# Learned estimates of DFT results for real and hypothetical materials (not simulated directly)

We ran ML-r2SCAN with HSE06's shift on amorphous Ta43Ti25Nb24Zr8 oxide (remark: a learned potential made the glass; this method failed a lab check) and found that its predicted optical band gap (Tauc) is 4.27 eV.